Output of a DFT surrogate (not calculations)

TlCsSe2(111) [Pm-3m] by ML-r2SCAN -> adsorption energy of Cl by r2SCAN -0.24 eV
Na2RbAs(100) [Fm-3m] by ML-r2SCAN+rVV10 -> surface energy 0.41 J/m²